These calculated values have been blurred a little, so none is exact.

If you need the segregation energy at the most favourable site for iron in platinum at 650 K, approximate DFT (r2SCAN) gives 0.1 eV.
If approximate DFT (r2SCAN) is used for O as an interstitial at the interface of Ge on Si(110) (0.8×10¹⁴ per cm²), the resulting segregation energy from bulk Si is -0.07 eV.
If approximate DFT (r2SCAN) is used for substitutional Te on the As site at the Al₀.₂₅Ga₀.₇₅As/GaAs(001) interface (1.56×10¹⁴ atoms/cm²), the resulting energy difference ΔE (As site in the bulk-like region of GaAs minus main interfacial site) is 0.02 eV.
In the case of the β-Al₀.₇₅Ga₁.₂₅O₃/β-Al₁.₂₅In₀.₅Ga₀.₂₅O₃ heterojunction, (001) orientation, at the in-plane lattice constant of β-Ga₂O₃ (remark: this method failed a lab check: barrier for holes), the valence-band offset (β-Al₀.₇₅Ga₁.₂₅O₃ minus β-Al₁.₂₅In₀.₅Ga₀.₂₅O₃) from approximate dielectric-dependent hybrid with spin–orbit coupling is -0.05 eV.
We consider Nb on Hf's site next to Sr on Hf's site in monoclinic HfO2 (P21/c) (remark: the host may rearrange around Sr_Hf(0)), for which the approximate hybrid DFT (HSE06) binding energy Eb for neutral defects (isolated defects minus complex) is about 2.8 eV.
Method: approximate hybrid DFT (HSE06); property: (0/-1) defect level above the top of the valence band; structure: the titanium–chlorine complex (TiMo–ClS) in 2H-moly disulfide (P6₃/mmc, #194); value: about 0.27 eV.
The approximate r²SCAN+rVV10 number for the work of separation W_sep of Pd₂₀Te₇(112̄0) on a ZrS(001) substrate is about 1.05 J m-2.
For the SnS₂/WSeTe vdW heterojunction (remark: unreliable, as it has next to no gap), the conduction-band offset (SnS₂ minus WSeTe) at the approximate r²SCAN+rVV10 with HSE06 band edges level of theory is about -1.71 eV.
Here the impurity segregation energy (interface minus bulk Si₀.₂₅Ge₀.₇₅) for the Ge/Si₀.₂₅Ge₀.₇₅(001) heterojunction with an interfacial Ge or Si atom replaced by Zn (1.59×10¹⁴ atoms/cm²) (remark: the alloy is an ordered stand-in) is given by approximate hybrid DFT (HSE06) as -0.19 eV.
Within the approximate r²SCAN+rVV10 with HSE06 band edges approximation, the barrier height ΦBn for a LaMg(110) contact to Si(110) (remark: this method failed a lab check: a barrier's change between two metals on one substrate) takes the value about 0.6 eV.
For the Mo Σ5(210) GB with interstitial S (site 2) and a vacancy (expanded site), approximate DFT (r2SCAN) gives the segregation energy normalised per defect as -3.4 eV.
The approximate HSE06 with spin–orbit coupling functional places the conduction-band offset (Hg₀.₆₈₇₅Zn₀.₂₅Cd₀.₀₆₂₅Se minus Hg₀.₂₅Cd₀.₅Mg₀.₂₅S₀.₅Se₀.₃₇₅Te₀.₁₂₅) for the Hg₀.₂₅Cd₀.₅Mg₀.₂₅S₀.₅Se₀.₃₇₅Te₀.₁₂₅/Hg₀.₆₈₇₅Zn₀.₂₅Cd₀.₀₆₂₅Se heterojunction, (001) orientation, at the in-plane lattice constant of ZnTe at -0.70 eV.
